These calculated values have been blurred a little, so none is exact

Within approximate HSE06, the complex formed by a nitrogen interstitial defect and an oxygen interstitial defect in diamond cubic Si is found to have a binding energy (isolated defects minus complex) for neutral defects of 1.64 eV.
Within approximate HSE06, the complex formed by a zinc dopant on an aluminum site and a copper interstitial defect in sapphire (Al₂O₃) (remark: Zn_Al–Cu_i can rearrange into a lower defect) is found to have a binding energy (isolated defects minus complex) for Zn_Al⁻ + Cuᵢ⁺ → (Zn_Al-Cuᵢ)⁰ of 0.61 eV.
Within approximate HSE06, the complex formed by a magnesium dopant on an indium site and a magnesium dopant on an indium site in bixbyite In₂O₃ is found to have a binding energy (isolated defects minus complex) for Mg_In⁰ + Mg_In⁰ → (Mg_In-Mg_In)⁰ of 1.39 eV.
Within approximate HSE06, O on S's site next to Se on S's site in 2H-MoS2 (P63/mmc) is found to have a binding energy (isolated defects minus complex) for O_S⁰ + Se_S⁰ → (O_S-Se_S)⁰ of 0 eV.
Within approximate HSE06, Sn on Ge's site next to interstitial H in diamond-cubic Ge (Fd-3m) is found to have a binding energy (isolated defects minus complex) for neutral defects of 0.01 eV.
Within approximate HSE06, the complex formed by an oxygen-site vacancy and a hydrogen interstitial defect in HfO₂ (Pca2₁) is found to have a binding energy (isolated defects minus complex) for V_O²⁺ + Hᵢ⁺ → (V_O-Hᵢ)³⁺ of 0.12 eV.
The complex formed by a sulfur dopant on a nitrogen site and a hydrogen interstitial defect in wurtzite GaN was studied in approximate HSE06, where its binding energy (isolated defects minus complex) for Fermi energy at the valence band edge equals -0.28 eV.
Within approximate HSE06, Li on Zn's site next to interstitial Li in wurtzite ZnO (P63mc) (remark: Li_Zn probably holds its hole too weakly here) is found to have a binding energy (isolated defects minus complex) for Li_Zn⁻ + Liᵢ⁺ → (Li_Zn-Liᵢ)⁰ of 0.85 eV.
The complex formed by a phosphorus dopant on a silicon site and interstitial oxygen in alpha-quartz SiO₂ was studied in approximate HSE06, where its binding energy (isolated defects minus complex) for P_Si⁺ + Oᵢ⁰ → (P_Si-Oᵢ)⁺ equals 0.1 eV.
The complex formed by a lithium dopant on an aluminum site and a nitrogen-site vacancy in 2H-AlN was studied in approximate HSE06, where its binding energy (isolated defects minus complex) for Li_Al⁻ + V_N⁺ → (Li_Al-V_N)⁰ equals 2.44 eV.
Within approximate HSE06, the complex formed by a carbon-on-silicon antisite and a scandium dopant on a silicon site in 4H-SiC is found to have a binding energy (isolated defects minus complex) for C_Si⁰ + Sc_Si⁰ → (C_Si-Sc_Si)⁰ of 0.85 eV.
The complex formed by a magnesium dopant on a hafnium site and an oxygen-site vacancy in HfZrO₄ (Pc) (long-range-ordered alloy) was studied in approximate HSE06 (remark: the host may rearrange around Mg_Hf–v_O(+2); a lower state of Mg_Hf–v_O(+2) may be missing; the host may rearrange around Mg_Hf(0)), where its binding energy (isolated defects minus complex) for Mg_Hf⁰ + V_O²⁺ → (Mg_Hf-V_O)²⁺ equals 1.76 eV.
Within approximate HSE06, the complex formed by a boron-on-nitrogen antisite and a boron-on-nitrogen antisite in h-BN is found to have a binding energy (isolated defects minus complex) for Fermi energy at the conduction band edge of -0.78 eV.
Within approximate HSE06, the complex formed by a gallium-on-arsenic antisite and an arsenic-site vacancy in cubic GaAs (remark: Ga_As–v_As can rearrange into a lower defect; v_As can rearrange into a lower defect) is found to have a binding energy (isolated defects minus complex) for Ga_As⁻ + V_As⁺ → (Ga_As-V_As)⁰ of 0.41 eV.
Within approximate HSE06, N on O's site next to Y on Ge's site in α-quartz GeO2 (P3121) (remark: N_O–Y_Ge(+3) can rearrange into a lower defect; N_O–Y_Ge(+3) may not be converged; N_O–Y_Ge can rearrange into a lower defect; a lower state of N_O–Y_Ge(+3) may be missing; the host may rearrange around N_O(+2); Y_Ge can rearrange into a lower defect; the host may rearrange around Y_Ge(+1)) is found to have a binding energy (isolated defects minus complex) for N_O²⁺ + Y_Ge⁺ → (N_O-Y_Ge)³⁺ of 2.57 eV.
The complex formed by a niobium dopant on a titanium site and a titanium-site vacancy in antiferrodistortive SrTiO₃ was studied in approximate HSE06 (remark: sensitive to the host's soft mode; the perfect host can distort, which the reference lacks; the host may rearrange around Nb_Ti–v_Ti(+1); Nb_Ti–v_Ti can rearrange into a lower defect; the host may rearrange around v_Ti(0); v_Ti can rearrange into a lower defect), where its binding energy (isolated defects minus complex) for Fermi level at the host's own trapped hole's level equals -0.15 eV.